At the ML-r²SCAN+rVV10 with HSE06 band edges level, Al (001) in contact with YAlO3 (001) (orthorhombic perovskite type) shows an n-type Schottky barrier height of 2.82 eV.
According to ML-r²SCAN+rVV10 with HSE06 band edges, In(101) on CaSnO3(001) (orthorhombic perovskite structure) has an n-type Schottky barrier height of 0.63 eV.
According to ML-r²SCAN+rVV10 with HSE06 band edges, Ag (111) in contact with ZrO2-terminated BaZrO3 (001) (cubic perovskite type) has an n-type Schottky barrier height of 1.83 eV.
According to ML-r²SCAN+rVV10 with HSE06 band edges, Sc (0001) in contact with YF3 (010) (β-YF3 type) has an n-type Schottky barrier height of 2.69 eV.
At the ML-r²SCAN+rVV10 with HSE06 band edges level, Ag(001) on PbF2(110) (fluorite structure) shows an n-type Schottky barrier height of 2.26 eV.
According to ML-r²SCAN+rVV10 with HSE06 band edges, CoAl (110) in contact with InTaO4 (−111) (wolframite type) has an n-type Schottky barrier height of 1.78 eV.
According to ML-r²SCAN+rVV10 with HSE06 band edges, CoAl(110) on Si2N2O(110) (sinoite structure) has an n-type Schottky barrier height of 4.08 eV.
At the ML-r²SCAN+rVV10 with HSE06 band edges level, Be (0001) in contact with LiAlO2 (100) (γ-LiAlO2 type) shows an n-type Schottky barrier height of 3.29 eV.
At the ML-r²SCAN+rVV10 with HSE06 band edges level, Pb (001) in contact with SrF2 (111) (fluorite type) shows an n-type Schottky barrier height of 3.50 eV.
According to ML-r²SCAN+rVV10 with HSE06 band edges, Pt (001) in contact with YOF (0001) (rhombohedral oxyfluoride type) has an n-type Schottky barrier height of 4.26 eV.
According to ML-r²SCAN+rVV10 with HSE06 band edges, Pt(111) on LaGaO3(100) (orthorhombic perovskite structure) has an n-type Schottky barrier height of 2.72 eV.
At the ML-r²SCAN+rVV10 with HSE06 band edges level, Cu3Au (111) in contact with Sc2Si2O7 (111) (thortveitite type) shows an n-type Schottky barrier height of 2.34 eV.
At the ML-r²SCAN+rVV10 with HSE06 band edges level, Ce (001) in contact with ZrO2 (210) (polar orthorhombic hafnia structure) shows an n-type Schottky barrier height of 0.99 eV.
According to ML-r²SCAN+rVV10 with HSE06 band edges, W (110) in contact with Sr2TiO4 (001) (K2NiF4 type) has an n-type Schottky barrier height of -0.19 eV.
At the ML-r²SCAN+rVV10 with HSE06 band edges level, Pb(111) on SiO2(0001) (quartz structure) shows an n-type Schottky barrier height of 1.85 eV.
According to ML-r²SCAN+rVV10 with HSE06 band edges, Ba (110) in contact with AlPO4 (10−12) (berlinite type) has an n-type Schottky barrier height of 1.61 eV.
According to ML-r²SCAN+rVV10 with HSE06 band edges, Pd (001) in contact with TiO2 (100) (rutile structure) has an n-type Schottky barrier height of 0.47 eV.
According to ML-r²SCAN+rVV10 with HSE06 band edges, Ba (110) in contact with MgO (001) (rock salt type) has an n-type Schottky barrier height of 2.09 eV.
At the ML-r²SCAN+rVV10 with HSE06 band edges level, Cd (0001) in contact with NaTaO3 (010) (orthorhombic perovskite type) shows an n-type Schottky barrier height of 0.46 eV.
At the ML-r²SCAN+rVV10 with HSE06 band edges level, Zn (0001) in contact with BaO (001) (rock salt type) shows an n-type Schottky barrier height of 1.25 eV.
According to ML-r²SCAN+rVV10 with HSE06 band edges, Bi (0001) in contact with ThO2 (111) (fluorite type) has an n-type Schottky barrier height of 3.07 eV.
At the ML-r²SCAN+rVV10 with HSE06 band edges level, CoAl (110) in contact with TiO2 (101) (rutile structure) shows an n-type Schottky barrier height of 0.48 eV.
At the ML-r²SCAN+rVV10 with HSE06 band edges level, Au (111) in contact with KBr (110) (rock salt type) shows an n-type Schottky barrier height of 3.06 eV.
At the ML-r²SCAN+rVV10 with HSE06 band edges level, Ga (010) in contact with SiC (110) (zinc blende structure) shows an n-type Schottky barrier height of 0.59 eV.
According to ML-r²SCAN+rVV10 with HSE06 band edges, Ta (110) in contact with Y2SiO5 (−111) (X2 oxyorthosilicate type) has an n-type Schottky barrier height of 2.30 eV.
According to ML-r²SCAN+rVV10 with HSE06 band edges, Al (001) in contact with ZrSiO4 (100) (zircon type) has an n-type Schottky barrier height of 1.48 eV.
At the ML-r²SCAN+rVV10 with HSE06 band edges level, Cu3Au(111) on LiGaO2(100) (β-NaFeO2 structure) shows an n-type Schottky barrier height of 2.05 eV.
At the ML-r²SCAN+rVV10 with HSE06 band edges level, Ni(111) on BaO(110) (rock salt structure) shows an n-type Schottky barrier height of 0.81 eV.
According to ML-r²SCAN+rVV10 with HSE06 band edges, Cr (110) in contact with NaCl (001) (rock salt type) has an n-type Schottky barrier height of 1.93 eV.
According to ML-r²SCAN+rVV10 with HSE06 band edges, Os(0001) on Li2O(110) (antifluorite structure) has an n-type Schottky barrier height of 3.74 eV.
According to ML-r²SCAN+rVV10 with HSE06 band edges, W (110) in contact with ThO2 (111) (fluorite type) has an n-type Schottky barrier height of 2.04 eV.
According to ML-r²SCAN+rVV10 with HSE06 band edges, AgMg(110) on ZrO2(−111) (baddeleyite structure) has an n-type Schottky barrier height of 0.99 eV.